Predictions of a model fitted to DFT for materials that may not exist (not calculations)

formula  space group  method  remark  result
Hf$_3$ZrTi$_2$Sn$_3$O$_{15}$  Cm  ML-r2SCAN+U  without LO-TO splitting  ω$_{max}$(Γ) 804 cm^-1
RbTbS$_2$  R$\bar{3}$m  ML-r2SCAN+rVV10  -  conduction-band effective mass 0.5 mₑ
Ba$_{0.5}$Pb$_{0.5}$Zr$_{0.25}$Hf$_{0.75}$O$_3$/SrZr$_{0.75}$Sn$_{0.25}$O$_3$ heterojunction grown on AgTaO$_3$(001)  -  an ML model of a dielectric-dependent hybrid+SOC  this method failed a lab check  conduction band discontinuity ΔE$_c$ (positive if higher in the second layer) 1.4 eV
Pt2Ga3 on AlP(001)  -  ML-r2SCAN with HSE06 band edges  this method failed a lab check  electron Schottky barrier 0.9 eV